The numbers that follow are not calculations or measurements: all are machine-learned estimates of what the specified method would give. Some random noise has been added.

The relaxed separation energy per unit area obtained with ML-estimated r²SCAN for the Ta(110)/rhombohedral trifluoride-structured AlF3(01-12) interface with 4.2e14 S atoms per square centimetre (remark: not checked against measurements) is about 0.6 J/m2.
Estimated E_bind (isolated defects minus complex) for neutral pair from neutral constituents for the (Ni_W–Na_i) defect complex in 2H-tungsten(IV) sulfide (P63/mmc) (ML-estimated HSE): about 1.30 eV.
Method: ML-estimated r²SCAN; property: interface segregation energy; structure: Be on the Si sublattice at the SiGe(110) face beneath a layer of Nb (bcc) (remark: an idealized interface); value: -1.1 eV.
Entry for Al substituting for Ge at the buried interface of Hf5Si3-covered Ge(001) (remark: an idealized interface): ML-estimated r²SCAN interfacial segregation energy (energy at the preferred interface site, taking the semiconductor interior as zero) = -1.0 eV.
Our ML-estimated HSE estimate of the binding energy (positive if they attract) (between neutral defects) for the (F$_\text{O}$–Mo$_\text{Sc}$) defect complex in cubic Sc$_{2}$O$_{3}$ (Ia$\bar{3}$) is 0.2 eV.
The entry for RhGa (relaxed from COD 1540930) on SiGe(110) with interstitial Sc at the interface (remark: an idealized interface) records the ML-estimated r²SCAN minimum segregation energy (interface minus semiconductor interior, at the most favourable site) as about -3.2 eV.
